crystal & space group & functional & adsorption energy of H by r2SCAN [eV] \\
\hline
Ca$_3$ZnGa$_2$ (011) surface & Cmmm & ML-r2SCAN meta-GGA & -0.5 \\